Crystal  Symmetry  Theory  Modulus of rigidity (G) [GPa]
Zn5Nd6  No. 71  ML-r2SCAN  25.9
ZrZn2Te4  No. 166  ML-r2SCAN  12.5
GaAgSrF6  No. 163  ML-r2SCAN  15.0
Mg2ScSi2  No. 164  ML-r2SCAN  31.6
Cu2ZnNbSr2Br8F6  No. 36  ML-r2SCAN  10.0
NiCo8Ge  No. 12  ML-r2SCAN  84
Co2Ni6Na2H5  P-3m1  ML-r2SCAN  51
AlGaCu2La  No. 1  ML-r2SCAN  39.4
Se4Ag3Ga2  No. 12  ML-r2SCAN  14.1
InGaBi2Sr4O12  No. 2  ML-r²SCAN+rVV10  67
MgCo2Mn4O12  C2  ML-r²SCAN+U  59
PdSrTe2  No. 14  ML-r2SCAN  14.7
Mg2Ga3Si5  Pm  ML-r2SCAN  35.2
MgBa3As2F2  No. 2  ML-r2SCAN  21.4
Sc4RhPd2In  R-3m  ML-r2SCAN  36.2
Rh3Co2Ge3  No. 55  ML-r2SCAN  67
MgBi3SiO9B  No. 62  ML-r2SCAN  41.6
Ga4SrSi  No. 191  ML-r2SCAN  20.0
CrLa3B2C  No. 2  ML-r2SCAN  26.4
In6NiTe2  P-62m  ML-r2SCAN  13.2
TlSmGa2O6  P21/m  ML-r2SCAN  79
H2P5O16  P2/c  ML-r2SCAN  16.0
Nd(NO3)(SO4)·3H2O  P21/m  ML-r²SCAN+rVV10  18.5
Ga5AgHf  No. 123  ML-r2SCAN  23.1
Co3Sc  No. 221  ML-r²SCAN+rVV10  41.9
In2Au3Ni2  No. 12  ML-r2SCAN  27.7
AgLaBaS3  No. 63  ML-r²SCAN+rVV10  23.8
Ta2AuCuSe5  No. 156  ML-r²SCAN+rVV10  24.2
FeLi2KO3  No. 63  ML-r2SCAN  38.2
Ir5CuAl4  P4/mmm  ML-r2SCAN  127
Y3SbO7  No. 14  ML-r²SCAN+rVV10  85
InAl2Zr4Y  No. 174  ML-r2SCAN  47.0